compound & space group & functional & result \\
\hline
rhombohedral AgCoPd₂Sc₄ & R-3m & ML-r2SCAN, quasi-harmonic to first order & αV/3 at 300 K (r2SCAN) 12.2 ppm/°C \\
orthorhombic RbOH·H₂O & Cmc2₁ & ML-r2SCAN & orientation-averaged linear expansion coefficient α(300 K) 29.0 ppm/°C \\
hexagonal AuCaGa₃In₆Sr & P-6m2 & ML-r2SCAN & orientation-averaged linear expansion coefficient α(300 K) 19.1 ppm/°C \\
K2LaIO6 & Fm-3m & ML-r2SCAN+rVV10 & orientation-averaged linear expansion coefficient α(300 K) 9.2 ppm/°C \\
Ta3Nb14Si2Mo7 & I4/mcm & ML-r2SCAN+rVV10, quasi-harmonic to first order & αV/3 at 300 K (r2SCAN) 5.9 ppm/°C \\
monoclinic BaBi₂Sc₆Se₉Ti₂ & C2/c & ML-r2SCAN, quasi-harmonic to first order & αV/3 at 300 K (r2SCAN) 13.5 ppm/°C \\
orthorhombic CuPRb₂ & Pnma & ML-r2SCAN & orientation-averaged linear expansion coefficient α(300 K) 25.5 ppm/°C \\
H3In2Ge3P6 & I-43m & ML-r2SCAN & orientation-averaged linear expansion coefficient α(300 K) 10.9 ppm/°C \\
orthorhombic AuCoGa₂Ni & Pmma & ML-r2SCAN, quasi-harmonic to first order & αV/3 at 300 K (r2SCAN) 14.8 ppm/°C \\
Ta6Ge5 & Ibam & ML-r2SCAN, quasi-harmonic to first order & αV/3 at 300 K (r2SCAN) 8.0 ppm/°C \\
rhombohedral AlAsGe₇Si₂Sn₄ & R3 & ML-r2SCAN, quasi-harmonic to first order & αV/3 at 300 K (r2SCAN) 5.7 ppm/°C \\
rhombohedral Ca₂O₆RuTi & R-3c & ML-r2SCAN, quasi-harmonic to first order & αV/3 at 300 K (r2SCAN) 8.3 ppm/°C \\
monoclinic C₆H₁₀CoO₆ & C2/c & ML-r2SCAN+U & orientation-averaged linear expansion coefficient α(300 K) 18.0 ppm/°C \\
orthorhombic Ge₂SnY₂ & Cmmm & ML-r2SCAN & orientation-averaged linear expansion coefficient α(300 K) 14.9 ppm/°C \\
monoclinic Bi₅Pb₇ & Cm & ML-r2SCAN+rVV10, quasi-harmonic to first order & αV/3 at 300 K (r2SCAN) 17.4 ppm/°C \\
Ti7TaN8 & Fm-3m & ML-r2SCAN & orientation-averaged linear expansion coefficient α(300 K) 7.5 ppm/°C \\
cubic MnO₄Sc₂ & Fd-3m & ML-r2SCAN & orientation-averaged linear expansion coefficient α(300 K) 6.5 ppm/°C \\
hexagonal Hf₁₁In₂MoN₁₀ & P-6m2 & ML-r2SCAN, quasi-harmonic to first order & αV/3 at 300 K (r2SCAN) 6.9 ppm/°C \\
Rb2Y3BO4N2 & P63/mmc & ML-r2SCAN, quasi-harmonic to first order & αV/3 at 300 K (r2SCAN) 10.4 ppm/°C \\
Cu3Ag21Mo24O8 & P2/m & ML-r2SCAN & orientation-averaged linear expansion coefficient α(300 K) 11.8 ppm/°C \\
orthorhombic Fe₆GaTe₂ & Cmcm & ML-r2SCAN+rVV10, quasi-harmonic to first order & αV/3 at 300 K (r2SCAN) 16.0 ppm/°C \\
ZrMn3 & Pm-3m & ML-r2SCAN & orientation-averaged linear expansion coefficient α(300 K) 14.0 ppm/°C \\
monoclinic Ca₂GeNi₂ & Cm & ML-r2SCAN & orientation-averaged linear expansion coefficient α(300 K) 14.8 ppm/°C \\
tetragonal As₂NiO₄ & P4₂/mbc & ML-r2SCAN & orientation-averaged linear expansion coefficient α(300 K) 9.2 ppm/°C \\
rhombohedral KGaO₂ (potassium metagallate) & R-3 & ML-r2SCAN & orientation-averaged linear expansion coefficient α(300 K) 11.7 ppm/°C \\
rhombohedral La₆O₁₂W & R-3 & ML-r2SCAN, quasi-harmonic to first order & αV/3 at 300 K (r2SCAN) 8.9 ppm/°C \\
cubic Co₃Fe₄IrMn₄Y₄ & F-43m & ML-r2SCAN & orientation-averaged linear expansion coefficient α(300 K) 13.0 ppm/°C \\
tetragonal Ga₃La₂Zn₅ & P4mm & ML-r2SCAN, quasi-harmonic to first order & αV/3 at 300 K (r2SCAN) 16.0 ppm/°C \\
CsK2Bi & Fm-3m & ML-r2SCAN+rVV10, quasi-harmonic to first order & αV/3 at 300 K (r2SCAN) 36.6 ppm/°C \\
La4Te3 & Cmmm & ML-r2SCAN, quasi-harmonic to first order & αV/3 at 300 K (r2SCAN) 11.5 ppm/°C \\
hexagonal NNb₂Zn & P6₃/mmc & ML-r2SCAN & orientation-averaged linear expansion coefficient α(300 K) 7.8 ppm/°C \\
tetragonal Sr₂GaTaO₆ (strontium gallium tantalate) & P4/mcc & ML-r2SCAN & orientation-averaged linear expansion coefficient α(300 K) 9.0 ppm/°C \\